At the ML-r2SCAN+rVV10 level, Si-terminated A15-type Mo$_3$Si(110) with a NiAl(110) overlayer (remark: this method failed a lab check) shows a W$_{sep}$ of 3.1 J/m².